{"formula": "La6GeAs2Se3", "sg": "C2/m", "xc": "ML-r²SCAN+rVV10", "ωp [eV]": 3.51}
{"formula": "Sc15Sb4AsP6Se4", "sg": "P63/mmc", "xc": "ML-DFT (r2SCAN)", "modulus of rigidity (G) [GPa]": 57}
{"formula": "RhIrBi2Ni2O11", "sg": "P-1", "xc": "ML-DFT (r2SCAN)", "remark": "without LO-TO splitting", "highest optical phonon frequency at Γ [cm^-1]": 665}
{"formula": "Mn4TiMg6SeO18", "sg": "P-4", "xc": "ML-r²SCAN+U and HSE06", "ε(0)": 11.6}
{"formula": "monolayer SnSe2 on Zn(10-10)", "xc": "ML-r²SCAN+rVV10", "unrelaxed work of separation W_sep [J/m2]": 0.64}
{"formula": "cubic C(111) with a Rb2SnCl6(100) overlayer, lattice match 3", "xc": "ML-r²SCAN+rVV10", "remark": "this method failed a lab check", "work of separation [J/m2]": 0.37}
{"formula": "C8H3F2NO2", "sg": "P-1", "xc": "ML-r²SCAN+rVV10", "estimated energy gap [eV]": 2.38}
{"formula": "MoMn4Ti45C25", "sg": "Pmm2", "xc": "ML-DFT (r2SCAN)", "modulus of rigidity (G) [GPa]": 108}
{"formula": "Hg4Te3Se", "sg": "I-42m", "xc": "ML-r²SCAN+rVV10", "estimated energy gap [eV]": 0.00}
{"formula": "Au3Pt3Mo2Ca6N4", "sg": "R3", "case": "(0001) facet", "xc": "ML-DFT (r2SCAN)", "specific surface energy [J/m2]": 0.90}
{"formula": "Al", "sg": "P63/mmc", "case": "dilute Ge solute", "xc": "ML-DFT (r2SCAN)", "solution energy E_sol (elemental solute reference) [eV]": 0.69}
{"formula": "MgW", "sg": "I41md", "case": "(112) facet", "xc": "ML-DFT (r2SCAN)", "specific surface energy [J/m2]": 1.66}
{"formula": "Si/In0.125Al0.25Ga0.625As interface (substrate: Si0.5Ge0.5(001))", "xc": "ML-HSE06+SOC", "remark": "this method failed a lab check", "valence-band offset (first layer minus the second layer) [eV]": -0.21}
{"formula": "CdO(100) with a LaRu2(111) overlayer", "xc": "ML-r²SCAN+rVV10", "remark": "this method failed a lab check", "work of separation [J/m2]": 2.24}
{"formula": "a-Zn27Si12Hf5.3O44N11.7", "xc": "ML-r²SCAN with HSE06's shift", "remark": "a learned potential made the glass; this method failed a lab check", "estimated optical band gap Eg from the Tauc plot [eV]": 3.41}
{"formula": "CuTlPO4", "sg": "C2/c", "xc": "ML-DFT (r2SCAN)", "enthalpy of formation [eV/atom]": -1.70}